Values estimated by a neural network for materials that may not exist

Q: What does ML-r2SCAN give for orthorhombic Y₃Ti₂Al₉ (Immm, no. 71)?
A: The reflectance (550 nm) is 53.1 %.

Task: estimate the ML-r2SCAN result for tetragonal Ba₂AuGa₄Pt₃ (P4̄m2, no. 115).
Answer: reflectance (550 nm) 62.5 %

Q: What does ML-r2SCAN give for CrB-type ScGa?
A: The reflectance (550 nm) is 44.8 %.

Task: estimate the ML-r2SCAN result for tetragonal Ba₂RhZn₃In₄ (P4̄m2, no. 115).
Answer: reflectance (550 nm) 57.7 %

Q: What does ML-r2SCAN give for orthorhombic LaPt₄In (Cmmm, no. 65)?
A: The reflectance (550 nm) is 57.7 %.

Q: What does ML-r2SCAN give for hexagonal Y₃Zn₂Pd₂Au₂ (P6̄2c, no. 190)?
A: The reflectance (550 nm) is 52.6 %.

Q: What does ML-r2SCAN give for orthorhombic La₂CoBi₅ (Cmcm, no. 63)?
A: The reflectance (550 nm) is 55.7 %.

Task: estimate the ML-r2SCAN result for tetragonal FeRhIr₄Al₂ (P4/mmm, no. 123).
Answer: reflectance (550 nm) 56.2 %

Q: What does ML-r2SCAN give for orthorhombic Ba₁₆Hf₇TiSb₃₂Pd₂₄ (Pmmm, no. 47)?
A: The reflectance (550 nm) is 43.4 %.

Q: What does ML-r2SCAN give for ScIr3Si7 (R-3c)?
A: The reflectance (550 nm) is 46.9 %.

Q: What does ML-r2SCAN give for tetragonal Ca₂Pd₄InSn₃ (P4̄m2, no. 115)?
A: The reflectance (550 nm) is 67.7 %.

Task: estimate the ML-r2SCAN result for tetragonal Hf₄RuPd₃ (P4/mmm, no. 123).
Answer: reflectance (550 nm) 46.4 %

Task: estimate the ML-r2SCAN result for tetragonal OsRh₂Pt (I4/mmm, no. 139).
Answer: reflectance (550 nm) 77.2 %

Task: estimate the ML-r2SCAN result for Sc4PInC2 (Pm).
Answer: reflectance (550 nm) 45.7 %

Task: estimate the ML-r2SCAN result for trigonal BaMgPd₂Si₂ (P3̄m1, no. 164).
Answer: reflectance (550 nm) 51.8 %

Q: What does ML-r2SCAN give for monoclinic Ti₃CoZn (P2₁/m, no. 11)?
A: The reflectance (550 nm) is 53.8 %.